Estimates for ideal, clean interfaces

Crystal; Functional; Remark; W_sep [J m-2]
Th(100) [Fm-3m]/LiZn(100) [Fd-3m] interface; ML-r2SCAN+rVV10; -; 1.81
Pm-3n W(100) on Cmcm Nb2B3(010); ML-r2SCAN+rVV10; -; 5.06
CrN(100) [Fm-3m]/PbClF(001) [P4/nmm] interface; ML-r2SCAN+rVV10; -; 0.58
LaRh2(110) [Fd-3m]/TaN(10-11) [P-62m] interface; ML-r2SCAN+rVV10; -; 3.12
PtSn2(110) [Fm-3m]/Co2MnSi(110) [Fm-3m] interface; ML-r2SCAN+rVV10; -; 2.47
ZrTe2(0001) [P-3m1]/Ag2SO4(001) [Fddd] interface; ML-r2SCAN+rVV10; this method failed a lab check: work of separation; 0.4
Pnma TiB(001) on Pnma YCuS2(100); ML-r2SCAN+rVV10; this method failed a lab check: work of separation; 2.67
Hf3Ge2(100) [P4/mbm]/Ti(0001) [P63/mmc] interface; ML-r2SCAN+rVV10; -; 3.94
MoC(10-10) [P-6m2]/RbLuSe2(11-20) [R-3m] interface; ML-r2SCAN+rVV10; this method failed a lab check: work of separation; 0.96
HfH2(101) [I4/mmm]/PtCoO2(01-12) [R-3m] interface; ML-r2SCAN+rVV10; -; 2.98
P4/nmm Ta2Se(001) on R-3c Ga2O3(10-11); ML-r2SCAN+rVV10; this method failed a lab check: work of separation; 0.57
InNbO4(010) [P2/c]/CaPtO3(110) [Cmcm] interface; ML-r2SCAN+rVV10; -; 1.98
ZrSiSe(001) [P4/nmm]/Ni3Si(100) [Pm-3m] interface; ML-r2SCAN+rVV10; -; 2.13
TmTl(111) [Pm-3m]/PtIn2(110) [Fm-3m] interface; ML-r2SCAN+rVV10; -; 2.15
HoHg(100) [Pm-3m]/ScRh3(100) [Pm-3m] interface; ML-r2SCAN+rVV10; -; 4.29
Sb(0001) [R-3m]/YZn(111) [Pm-3m] interface; ML-r2SCAN+rVV10; -; 2.12
PtSn2(110) [Fm-3m]/Nb2B3(010) [Cmcm] interface; ML-r2SCAN+rVV10; -; 2.83
PdSb2(111) [Pa-3]/MgBe2N2(0001) [P-3m1] interface; ML-r2SCAN+rVV10; this method failed a lab check: work of separation; 0.78
Sc(0001)/thortveitite-structured Sc2Si2O7(110); ML-r2SCAN+rVV10; this method failed a lab check: a work of adhesion's change between two substrates; 1.59
NiMnSb(110) [F-43m]/4H SiC(0001)B interface; ML-r2SCAN+rVV10; this method failed a lab check: work of separation; 2.84
R-3m PdCoO2(01-12) on I4/mmm MoSi2(001); ML-r2SCAN+rVV10; -; 2.91
BaZnF4(010) [Cmc21]/ThS2(100) [Pnma] interface; ML-r2SCAN+rVV10; -; 0.32
Pm-3m LaPd3(111) on I4/mmm Ba2HfS4(001); ML-r2SCAN+rVV10; this method failed a lab check: work of separation; 1.1
CoSn2(101) [I4/mcm]/Nb3Si(100) [P42/n] interface; ML-r2SCAN+rVV10; -; 2.56
MnGa(001) [P4/mmm]/Cr3C2(001) [Pnma] interface; ML-r2SCAN+rVV10; -; 5
Ta2O5(110) [C2/c]/Si2N2O(110) [Cmc21] interface; ML-r2SCAN+rVV10; -; 1.97
Zr(0001)/rock salt-structured KCl(001); ML-r2SCAN+rVV10; this method failed a lab check: a work of adhesion's change between two substrates; 0.6
Cmmm Nb5B6(010) on Pnma SnS(100); ML-r2SCAN+rVV10; this method failed a lab check: work of separation; 2.61
TiW(110) [Fd-3m] [bcc (110)]/YZn(100) [Pm-3m] interface; ML-r2SCAN+rVV10; -; 3.32
TbZn(110) [Pm-3m]/GaSb(110) [F-43m] interface; ML-r2SCAN+rVV10; this method failed a lab check: work of separation; 1.75
ZrRu(111) [Pm-3m]/Au(110) [Fm-3m] interface; ML-r2SCAN+rVV10; -; 3.72
Zr(0001) on PtSi(111) (MnP structure); ML-r2SCAN+rVV10; this method has passed no lab check, and failed one on pairs that react; 4.2